Surrogate-model predictions

Crystal  Space group  System  Theory  Remark  Result
m-HfO₂  -  Co interstitial next to a N interstitial (Coᵢ–Nᵢ)  ML-estimated hybrid DFT (HSE06)  shallow levels aren't counted  (4+/3+) charge transition level above the VBM 1.45 eV
monoclinic ZrO₂  -  Al on the Zr site next to a native O interstitial (Al_Zr–Oᵢ)  ML-hybrid DFT (HSE06)  shallow levels aren't counted  (+/0) charge transition level above the VBM 1.45 eV
C  Fd-3m  In on C's site next to P on C's site  surrogate hybrid DFT (HSE06)  shallow levels aren't counted  (0/2-) charge transition level above the VBM 5.27 eV
wurtzite AlN  -  Ca on the Al site next to Cd on the Al site (Ca_Al–Cd_Al)  estimated hybrid DFT (HSE06)  shallow levels aren't counted  (-/2-) charge transition level above the VBM 1.86 eV
beta-Ga2O3  C2/m  Ge on Ga's site next to interstitial Cr  ML-estimated hybrid DFT (HSE06)  shallow levels aren't counted  (2+/+) charge transition level above the VBM 3.28 eV
ordered Hf₀.₅Zr₀.₅O₂  No. 7  Y on the Hf site next to a Hf monovacancy (Y_Hf–V_Hf), alloy in an ordered configuration  ML-hybrid DFT (HSE06)  shallow levels aren't counted  (0/-) charge transition level above the VBM 1.08 eV
zinc-blende Si₀.₅Ge₀.₅  -  Se on the Ge site next to a native Si interstitial (Se_Ge–Siᵢ), alloy in an ordered configuration  ML-estimated hybrid DFT (HSE06)  shallow levels aren't counted  (2+/+) charge transition level above the VBM 0.14 eV
alpha-GaN  -  F on the N site next to a Be interstitial (F_N–Beᵢ)  ML-predicted hybrid DFT (HSE06)  shallow levels aren't counted  (2+/0) charge transition level above the VBM 2.94 eV
3C-SiC  F-43m  F on C's site next to Mg on Si's site  estimated hybrid DFT (HSE06)  shallow levels aren't counted  (2+/+) charge transition level above the VBM 0.14 eV
ZB InP  -  Sn on the In site next to a Cr interstitial (Sn_In–Crᵢ)  estimated hybrid DFT (HSE06)  shallow levels aren't counted  (3+/2+) charge transition level above the VBM 0.05 eV
A-type La₂O₃  -  Te on the O site next to a H interstitial (Te_O–Hᵢ)  ML-hybrid DFT (HSE06)  shallow levels aren't counted  (3+/+) charge transition level above the VBM 1.71 eV
alpha-quartz GeO2  P3121  I on O's site next to a vacancy of O  estimated hybrid DFT (HSE06)  shallow levels aren't counted  (+/0) charge transition level above the VBM 4.7 eV
diamond cubic Si  No. 227  substitutional B next to substitutional O (B_Si–O_Si)  ML-estimated hybrid DFT (HSE06)  shallow levels aren't counted  (0/-) charge transition level above the VBM 1.06 eV
β-Si₃N₄  -  Ge on the Si site next to Te on the N site (Ge_Si–Te_N)  ML-estimated hybrid DFT (HSE06)  shallow levels aren't counted  (+/-) charge transition level above the VBM 3.64 eV
2H-MoS₂  No. 194  B on the Mo site next to Nb on the Mo site (B_Mo–Nb_Mo)  surrogate hybrid DFT (HSE06)  shallow levels aren't counted  (2-/3-) charge transition level above the VBM 1.1 eV
tungstenite (WS₂)  No. 194  Sr on the W site next to an O interstitial (Sr_W–Oᵢ)  ML-hybrid DFT (HSE06)  shallow levels aren't counted  (0/-) charge transition level above the VBM 0.64 eV
α-quartz SiO2  P3221  Be on Si's site next to Be on Si's site  ML-hybrid DFT (HSE06)  shallow levels aren't counted  (+/0) charge transition level above the VBM 0.17 eV
α-BeO  -  Se on the O site next to Sr on the Be site (Se_O–Sr_Be)  ML-predicted hybrid DFT (HSE06)  shallow levels aren't counted  (3+/2+) charge transition level above the VBM 0.16 eV
zinc-blende GaAs  -  Cu on the Ga site next to a F interstitial (Cu_Ga–Fᵢ)  ML-estimated hybrid DFT (HSE06)  shallow levels aren't counted  (-/2-) charge transition level above the VBM 0.78 eV
bixbyite In₂O₃  No. 206  Be on the In site next to N on the O site (Be_In–N_O)  ML-estimated hybrid DFT (HSE06)  shallow levels aren't counted  (4+/3+) charge transition level above the VBM 1.17 eV
cubic Sc2O3  Ia-3  Ga on Sc's site next to Si on Sc's site  surrogate hybrid DFT (HSE06)  shallow levels aren't counted  (2+/+) charge transition level above the VBM 0.4 eV
B3 AlAs  -  Ba on the Al site next to Sb on the Al site (Ba_Al–Sb_Al)  estimated hybrid DFT (HSE06)  shallow levels aren't counted  (2+/+) charge transition level above the VBM 0.26 eV
ZrSiO₄  No. 141  C on the Zr site next to Ca on the Zr site (C_Zr–Ca_Zr)  ML-predicted hybrid DFT (HSE06)  shallow levels aren't counted  (2-/4-) charge transition level above the VBM 5.37 eV
wurtzite ZnO  No. 186  La on the Zn site next to an O monovacancy (La_Zn–V_O)  surrogate hybrid DFT (HSE06)  shallow levels aren't counted  (3+/+) charge transition level above the VBM 1.12 eV
α-Al₂O₃  No. 167  Be on the Al site next to a Cu interstitial (Be_Al–Cuᵢ)  estimated hybrid DFT (HSE06)  shallow levels aren't counted  (0/2-) charge transition level above the VBM 7.64 eV
2H-WSe2  P63/mmc  Ga on W's site next to Se on W's site  ML-estimated hybrid DFT (HSE06)  shallow levels aren't counted  (+/0) charge transition level above the VBM 0.07 eV
CaF₂  No. 225  C on the F site next to a native F interstitial (C_F–Fᵢ)  ML-estimated hybrid DFT (HSE06)  shallow levels aren't counted  (2+/+) charge transition level above the VBM 4.77 eV
MgO  No. 225  Cl on the O site next to Zr on the Mg site (Cl_O–Zr_Mg)  ML-hybrid DFT (HSE06)  shallow levels aren't counted  (+/0) charge transition level above the VBM 6.34 eV
cubic CeO₂  -  Li on the Ce site next to Ta on the Ce site (Li_Ce–Ta_Ce)  ML-predicted hybrid DFT (HSE06)  shallow levels aren't counted  (0/2-) charge transition level above the VBM 1.4 eV
ZnGaInO₄  No. 10  F on the O site next to P on the Zn site (F_O–P_Zn), alloy in an ordered configuration  estimated hybrid DFT (HSE06)  shallow levels aren't counted  (3+/2+) charge transition level above the VBM 1.77 eV
diamond-cubic Ge  -  substitutional Au next to substitutional Sn (Au_Ge–Sn_Ge)  ML-predicted hybrid DFT (HSE06)  shallow levels aren't counted  (0/-) charge transition level above the VBM 0.21 eV
cubic BAs  F-43m  La on B's site next to a vacancy of B  ML-hybrid DFT (HSE06)  shallow levels aren't counted  (+/0) charge transition level above the VBM 0.08 eV